Estimated by a model fitted to DFT

Q: What does surrogate r²SCAN+rVV10 give for Fm-3m TaC(100) grown on Fm-3m RbCl(100) (remark: this method failed a lab check: work of separation)?
A: The work of separation is 0.42 J/m².

Q: What does surrogate r²SCAN+rVV10 give for P-3m1 Ta2C(10-10) grown on Fm-3m PaN(111)?
A: The work of separation is 5.03 J/m².

Task: estimate the surrogate r²SCAN+rVV10 result for P63/mcm Ti5Si3(10-10) grown on Pm-3m CsCl(110) (remark: this method failed a lab check: work of separation).
Answer: work of separation 0.79 J/m²

Task: estimate the surrogate r²SCAN+rVV10 result for Pbam Y4C5(010) on P21/c MoO2(010).
Answer: work of separation 2.11 J/m²

Q: What does surrogate r²SCAN+rVV10 give for P63/mmc Cd(10-11) grown on Fd-3m YIr2(110)?
A: The work of separation is 3.01 J/m².

Task: estimate the surrogate r²SCAN+rVV10 result for Fm-3m PaN(111) grown on Pm-3m PdCu3(110).
Answer: work of separation 3.81 J/m²

Task: estimate the surrogate r²SCAN+rVV10 result for Fm-3m LaMg3(111) on Fm-3m Ag(111).
Answer: work of separation 1.87 J/m²

Q: What does surrogate r²SCAN+rVV10 give for Im-3m Nb(110) on P63/mmc Ti(10-11)?
A: The work of separation is 4.25 J/m².

Task: estimate the surrogate r²SCAN+rVV10 result for a film of Ir(001) on Li3PO4(010) (lithiophosphate structure) (remark: this method failed a lab check: a work of adhesion's change between two substrates).
Answer: work of separation 1.03 J/m²

Task: estimate the surrogate r²SCAN+rVV10 result for P63/mmc ZrNi3(10-10) grown on P63/m Nb3S4(11-20).
Answer: work of separation 2.2 J/m²

Task: estimate the surrogate r²SCAN+rVV10 result for Pmmn Ag3Sn(001) on P-3m1 TiS2(0001) (remark: this method failed a lab check: work of separation).
Answer: work of separation 0.8 J/m²

Q: What does surrogate r²SCAN+rVV10 give for I-42m Cu2HgGeS4(001) grown on I-4 Cu2ZnSnS4(100)?
A: The work of separation is 0.57 J/m².